Machine-learning estimates, not calculations

theta-aluminum oxide, Be(Al)–Sb(Al) center | ML-estimated HSE06 (remark: shallow levels aren't counted) | transition level above valence band (+1/-1) 4.26 eV
4H-silicon carbide in P63mc, Ti(Si)–K(i) center | estimated HSE06 (remark: shallow levels aren't counted) | transition level above valence band (+1/0) 2.45 eV